At the ML-r²SCAN+rVV10 level, the intermetallic Ca4Pt3(211) surface (I-43d) shows a surface formation energy of 0.95 J/m^2.

At the ML-r²SCAN+rVV10 level, LiBe2GaTe4 (I-42m) (at 300 K) shows a lattice thermal conductivity without isotope scattering of 15.9 W/(m K).

At the ML-r²SCAN+rVV10 level, amorphous P6Sb7Se87 (remark: a learned potential made the glass) shows a mass density of 4.29 g cm⁻³.

At the ML-r²SCAN+rVV10 level, monolayer MoSe2 on NbC(100) shows a W_ad (unrelaxed) of 0.67 J/m^2.

According to ML-HSE06+SOC, the In0.5625Ga0.4375As/In0.8125Ga0.1875As0.0625P0.9375 heterojunction (substrate: InP(001)) (remark: this method failed a lab check) has a conduction band step from the first layer to the second layer of 0.34 eV.

At the ML-r²SCAN+rVV10 level, S89Zn11 glass (remark: a learned potential made the glass) shows a mass density of 2.27 g cm⁻³.

At the ML-r²SCAN+rVV10 level, PdAgSb (palladium silver antimonide) (Imm2) shows a formation energy of -0.19 eV atom⁻¹.

According to ML-r²SCAN+rVV10, Ba3YScS6 (R-3c) (remark: without LO-TO splitting) has a maximum zone-center phonon frequency (no LO-TO splitting) of 335 1/cm.

According to ML-DFT-r2SCAN, Rb2LiPO4 (Cmc21) (at 300 K) has a lattice thermal conductivity without isotope scattering of 1.14 W/(m K).

At the ML-DFT-r2SCAN level, Zn2Sn3O8 (P4332) shows an average LTC at 300 K excluding isotope scattering, from r2SCAN Boltzmann transport calculations of 10.6 W/(m K).

At the ML-DFT-r2SCAN level, Rb4Ba2NaLa2Ag (P-1) shows an estimated energy band gap of 0.00 eV.

According to ML-r²SCANh, RaSrZr2O6 (P4/mmm) (remark: without LO-TO splitting) has a maximum zone-center phonon frequency (no LO-TO splitting) of 750 1/cm.

According to ML-DFT-r2SCAN, the interface between Fe3Cu and amorphous ZrO2 (remark: a learned potential made the glass; this method failed a lab check) has a WF_eff of 4.19 eV.

According to ML-DFT-r2SCAN, HfAu6 (Fddd) has a compression modulus of 158 GPa.

At the ML-r²SCAN with HSE06 band edges level, Si on Al's site in LaAlO3 (R-3c) (remark: further charges may be stable) shows a charge-state transition level (+/0) referenced to the VBM of 5.25 eV.

According to ML-DFT-HSE06, MgMn5O8 (I-4m2) has an estimated energy band gap of 2.32 eV.